compound & symmetry & system & theory & result \\
\hline
Fe$_{5}$Pt$_{2}$ & R-3m & (01-18) facet & ML-DFT-r2SCAN & OH adsorption energy using the regularized-restored SCAN (r²SCAN) functional -1.02 eV \\
Pd$_{3}$Cd$_{2}$ & Cmcm & (110) facet & ML-DFT-r2SCAN & CO adsorption energy using the regularized-restored SCAN (r²SCAN) functional -1.52 eV \\
CoZnGe & P4/nmm & (001) facet & ML-RPBE & E$_{ads}$ of CH$_{3}$ (RPBE) 0.77 eV \\
ZrTaC$_{2}$ & R-3m & (10-17) facet & an ML model of the study of adsorption in HSE06 (starting from r2SCAN's structures) & energy of adsorption of OH from the Heyd–Scuseria–Ernzerhof (HSE06) functional -1.12 eV \\
Pr$_{4}$SbO$_{3}$ & Pmm2 & (113) facet & ML-RPBE & RPBE ΔE$_{ads}$(*O) -2.34 eV \\
La$_{5}$Pd$_{5}$Cu$_{2}$ & C2/m & (11-2) facet & ML-RPBE & RPBE ΔE$_{ads}$(*N) -1.05 eV \\
Tm2ZrO5 & P21/c & (100) surface & ML-DFT-r2SCAN & r²SCAN adsorption energy of H 1.14 eV \\
PrSc$_{3}$B & P4mm & (111) facet & ML-RPBE & RPBE ΔE$_{ads}$(*S) -3.66 eV \\
MgAu$_{2}$HfO$_{4}$ & P2/m & (001) facet & an ML model of the study of adsorption in HSE06 (starting from r2SCAN's structures) & HSE06 ΔE$_{ads}$(H) -0.05 eV \\
Pd$_{8}$Al$_{2}$Mg & C2/m & (31-1) facet & ML-DFT-r2SCAN & r²SCAN adsorption energy of O 0.07 eV \\
Zr$_{5}$N$_{4}$O & R-3m & (0001) facet & ML-RPBE & RPBE ΔE$_{ads}$(*H) -0.92 eV \\
Ag$_{3}$Ga$_{8}$ & C2/m & (101) facet & an ML model of the study of adsorption in HSE06 (starting from r2SCAN's structures) & HSE06 ΔE$_{ads}$(H) 0.25 eV \\
Er$_{2}$Fe$_{2}$Ge$_{2}$C & C2/m & (001) facet & ML-RPBE & RPBE ΔE$_{ads}$(*H) -0.33 eV \\
Ni$_{2}$GaAlGe & P3m1 & (01-11) facet & ML-RPBE & RPBE ΔE$_{ads}$(*H) -0.07 eV \\
Mn$_{2}$Sn$_{3}$O$_{8}$ & C2/m & (100) facet & an ML model of the study of adsorption in HSE06 (starting from r2SCAN's structures) & HSE06 ΔE$_{ads}$(S) 0.84 eV \\
Pt$_{3}$InSn$_{4}$Pd & P3m1 & (0001) facet & ML-DFT-r2SCAN & CO adsorption energy using the regularized-restored SCAN (r²SCAN) functional -0.61 eV \\
FeY(AlO$_{3}$)$_{2}$ & R-3 & (10-14) facet & ML-RPBE & RPBE ΔE$_{ads}$(*Cl) -0.13 eV \\
Co$_{15}$S$_{16}$ & R-3m & (10-14) facet & ML-RPBE & E$_{ads}$ of CO (RPBE) -1.34 eV \\
Zr$_{6}$P$_{5}$ & C2/m & (131) facet & ML-DFT-r2SCAN & r²SCAN adsorption energy of O -2.26 eV \\
LaNiGa$_{3}$ & I4mm & (112) facet & an ML model of the study of adsorption in HSE06 (starting from r2SCAN's structures) & HSE06 ΔE$_{ads}$(H) -0.52 eV \\
YSc$_{5}$Si$_{3}$ & Cmcm & (010) facet & ML-DFT-r2SCAN & r²SCAN adsorption energy of H -0.87 eV \\
La$_{16}$Tm$_{2}$Sn$_{5}$W$_{2}$Au$_{2}$ & P-3m1 & (10-11) facet & ML-RPBE & RPBE ΔE$_{ads}$(*H) -0.80 eV \\
TiFe$_{4}$Pt & F-43m & (110) facet & an ML model of the study of adsorption in HSE06 (starting from r2SCAN's structures) & energy of adsorption of OH from the Heyd–Scuseria–Ernzerhof (HSE06) functional -1.52 eV \\
Ni$_{4}$Ir$_{3}$Ge & Im-3m & (110) facet & an ML model of the study of adsorption in HSE06+D4 (starting from r2SCAN's structures) & hydrogen adsorption energy E$_{ads}$ at the HSE06-D4 level -0.90 eV \\
Sr2Ta2O7 & Cmcm & (001) surface & ML-RPBE & RPBE ΔE$_{ads}$(*H) 0.92 eV \\
Cr$_{12}$Bi$_{4}$S$_{13}$ & Pmna & (111) facet & ML-BEEF-vdW, on RPBE's structures & E$_{ads}$(O) from BEEF-vdW -0.72 eV \\
Sc$_{2}$Pd$_{6}$Ta & Fm-3m & (111) facet & ML-RPBE & RPBE ΔE$_{ads}$(*H) -0.36 eV \\
Fe$_{3}$Co$_{4}$Zn & P4/mmm & (111) facet & an ML model of the study of adsorption in HSE06 (starting from r2SCAN's structures) & energy of adsorption of OH from the Heyd–Scuseria–Ernzerhof (HSE06) functional -0.76 eV \\
InAlTe$_{5}$ & Cmc2$_{1}$ & (310) facet & an ML model of the study of adsorption in HSE06+D4 (starting from r2SCAN's structures) & sulfur adsorption energy E$_{ads}$ at the HSE06-D4 level 0.02 eV \\
La$_{5}$Zr$_{2}$S$_{12}$ & C2/m & (001) facet & ML-BEEF-vdW, on RPBE's structures & E$_{ads}$(O) from BEEF-vdW 1.01 eV \\
ZrPt$_{9}$Zn$_{2}$ & P4/mmm & (001) facet & ML-RPBE & E$_{ads}$ of CO (RPBE) -1.42 eV \\
Ti$_{3}$PNb & Cmcm & (130) facet & ML-DFT-r2SCAN & r²SCAN adsorption energy of F -2.90 eV \\